# Values estimated by a neural network for possibly hypothetical materials

Crystal & Symmetry & System & Functional & Remark & Result \\
\hline
Pd & #194 & dilute Au impurity & ML-r2SCAN & - & heat of solution from its element -0.09 eV \\
CsLiHfF6 & P-31c & - & ML-HSE06 & - & estimated band gap 9.33 eV \\
amorphous S45Ge3Zn52 & - & - & ML-r2SCAN+rVV10 & a learned potential made the glass & density 4.23 g/cm³ \\
Mg(OH)Cl & #160 & - & ML-r2SCAN+rVV10 & - & shear modulus 22.3 GPa \\